Within ML-r2SCAN with HSE06's shift, non-crystalline (Ta2O5)0.376(Nb2O5)0.224(ZrO2)0.4 (remark: a learned potential made the glass; this method failed a lab check) is found to have an estimated optical band gap (Tauc) of 4.42 eV.
non-crystalline (TiO2)0.671(Al2O3)0.29(SnO2)0.039 was studied in ML-r2SCAN with HSE06's shift (remark: a learned potential made the glass; this method failed a lab check), where its estimated optical band gap (Tauc) equals 4.15 eV.
non-crystalline Si0.62Mg0.38O0.793N0.551 was studied in ML-r2SCAN with HSE06's shift (remark: a learned potential made the glass; this method failed a lab check), where its estimated optical band gap (Tauc) equals 5.06 eV.
Within ML-r2SCAN with HSE06's shift, non-crystalline (Ta2O5)0.743(SiO2)0.23(Nb2O5)0.027 (remark: a learned potential made the glass; this method failed a lab check) is found to have an estimated optical band gap (Tauc) of 4.71 eV.
non-crystalline (Ta2O5)0.577(La2O3)0.171(SiO2)0.198(Y2O3)0.054 was studied in ML-r2SCAN with HSE06's shift (remark: a learned potential made the glass; this method failed a lab check), where its estimated optical band gap (Tauc) equals 4.89 eV.
Within ML-r2SCAN with HSE06's shift, melt-quenched amorphous ZrPbOx (Zr:Pb = 84:16) (remark: a learned potential made the glass; this method failed a lab check) is found to have an estimated optical band gap (Tauc) of 4.22 eV.
Within ML-r2SCAN with HSE06's shift, amorphous La51Si49 oxide (remark: a learned potential made the glass; this method failed a lab check) is found to have an estimated optical band gap (Tauc) of 6.22 eV.
non-crystalline (Al2O3)0.515(SiO2)0.303(CaO)0.182 was studied in ML-r2SCAN with HSE06's shift (remark: a learned potential made the glass; this method failed a lab check), where its estimated optical band gap (Tauc) equals 5.91 eV.
Within ML-r2SCAN with HSE06's shift, amorphous Mg30Sn28In25Ni17 oxide (remark: a learned potential made the glass; this method failed a lab check) is found to have an estimated optical band gap (Tauc) of 2.66 eV.
Within ML-r2SCAN with HSE06's shift, amorphous Ge8Ga4Te74Se14 (remark: a learned potential made the glass; this method failed a lab check) is found to have an estimated optical band gap (Tauc) of 0.63 eV.
Within ML-r2SCAN with HSE06's shift, amorphous Hf85Zn15 oxide (remark: a learned potential made the glass; this method failed a lab check) is found to have an estimated optical band gap (Tauc) of 5.30 eV.
non-crystalline Si0.78Ca0.22O1.104N0.451 was studied in ML-r2SCAN with HSE06's shift (remark: a learned potential made the glass; this method failed a lab check), where its estimated optical band gap (Tauc) equals 5.52 eV.